ML estimates for real and hypothetical materials (not calculations)

[ML-DFT-r2SCAN] Ga4SiGeO2 [P1]: R (below Eg) = 0.31
[ML-DFT-HSE06] SrWGeO6 [P312]: R (below Eg) = 0.10
[ML-DFT-HSE06] stannous sulfate (SnSO4) [P-1]: R (below Eg) = 0.09
[ML-DFT-r2SCAN] InGeTaO6 [C2]: R (below Eg) = 0.12
[ML-DFT-HSE06] KY(CO3)F2 [Pnma]: R (below Eg) = 0.042
[ML-DFT-HSE06] Mg6Si2NF [Fm-3m]: R (below Eg) = 0.32
[ML-PBEsol+U] Cu3SiO5 [C2/m]: R (below Eg) = 0.15
[ML-DFT-HSE06] CaIrF6 [P21/m]: R (below Eg) = 0.046
[ML-r2SCAN and r2SCAN+rVV10] BaSrAg2P2 [P-3m1]: R (below Eg) = 0.29
[ML-PBEsol+U] HfTi2Ni2NF13 [C2]: R (below Eg) = 0.065
[ML-r2SCAN and r2SCAN+rVV10] KCdBr3 [Pnma]: R (below Eg) = 0.09
[ML-DFT-HSE06] Y4TiGe2O9F6 [Cmcm]: R (below Eg) = 0.07